Surrogate-model predictions

Q: What does ML-estimated r²SCAN+rVV10 give for the interface between Be(0001) and Ta-ended ε-TaN-structured TaN(0001) (remark: this method has passed no lab check, and failed one on pairs that react)?
A: The ideal work of separation is 4.76 J/m2.

Q: What does ML-estimated r²SCAN+rVV10 give for the TiAl(110)/rock-salt NbN(100) interface?
A: The ideal work of separation is 2.41 J/m2.